Surrogate-model predictions (not first-principles results).

Crystal, Space group, Functional, E_coh with spin-orbit coupling [eV per atom]
Ca5GeSb2, Pnma, ML-r²SCAN+rVV10, 3.60
Eu2OAt2, Ibam, ML-r²SCAN+rVV10, 4.08
MnAl24Ni3Pt8, P1, ML-r2SCAN, 4.71
ordered ScSn0.5Si0.5, P21/m, ML-r2SCAN, 4.65
AgRh6Te10, R-3m, ML-r²SCAN+rVV10, 3.86
BaCaSb4, Pm, ML-r²SCAN+rVV10, 3.37
BaPtAgRh2, Cm, ML-r2SCAN, 4.40
NdNiIr2Al4, R-3m, ML-r2SCAN, 5.29
Mn2Al3Co5Ni2Sn6, P-42m, ML-r2SCAN, 3.93
Y2CuAu3Si4, P-4m2, ML-r2SCAN, 4.71
Ni2PdCr, P4/mmm, ML-r2SCAN, 4.19
K2PuSbS4, P2/m, ML-r²SCAN+rVV10, 3.89
Ba3Sr3Sn2Pd2, P21/m, ML-r2SCAN, 3.19
Sc2NiZnIn4, Amm2, ML-r2SCAN, 3.26
AcLa2SeO3, I-4, ML-r2SCAN, 6.37
CoSn2Au9, Aea2, ML-r2SCAN, 3.53
V2TiSnB, P4/mmm, ML-r2SCAN, 5.03
KAgTeCl6, P312, ML-r²SCAN+rVV10, 2.64
CrMo3, P4/mmm, ML-r2SCAN, 5.00
Ce2YHf8Sc8N17, R-3m, ML-r2SCAN, 6.77
TbYGe2PdRu, P212121, ML-r2SCAN, 5.24
ZrRh6Ga5, Cmmm, ML-r2SCAN, 5.05
Ba2Ir3ZnGe4, P-4m2, ML-r2SCAN, 4.46
LaRuIr2Al4, Imm2, ML-r2SCAN, 5.51
CaMo2O6, Pmn21, ML-r2SCAN, 5.81
Ti4ZnAl, P4/mcc, ML-r2SCAN, 4.09
La2FeRu4, Amm2, ML-r2SCAN, 5.38
Sc6PtAl5, Cmmm, ML-r2SCAN, 4.51
Rh2TaGa, P4/mmm, ML-r2SCAN, 5.89
V6Ru5Pt, Cmmm, ML-r2SCAN, 5.64
SrRh3Te2, C2/m, ML-r2SCAN, 4.20
Co4Ni4Pt5, I4/m, ML-r2SCAN, 4.92